Machine-learning estimates, not calculations

formula & space group & system & theory & result \\
\hline
zinc blende indium phosphide & - & Mg incorporated on the In sublattice neighboring Li incorporated on the In sublattice (Mg$_{In}$–Li$_{In}$) & surrogate HSE06 & binding energy of the complex for E$_F$ at the CBM (> 0 is attractive) -0.6 eV \\
hafnon (hafnium silicate) & - & interstitial Be neighboring Na incorporated on the Si sublattice (Be$_{i}$–Na$_{Si}$) & ML-estimated HSE06 & binding energy of the complex for E$_F$ at midgap (> 0 is attractive) 3.49 eV \\
alpha-quartz silica & - & interstitial K neighboring interstitial K (K$_{i}$–K$_{i}$) & ML-HSE06 & binding energy of the complex for K$_{i}$[-1] + K$_{i}$[+1] ⇌ (K$_{i}$-K$_{i}$)[0] (> 0 is attractive) 2.11 eV \\
wurtzite ZnO & P63mc & Al on Zn's site next to Ca on Zn's site & surrogate HSE06 & binding energy of the complex for E$_F$ at the CBM (> 0 is attractive) 0.07 eV \\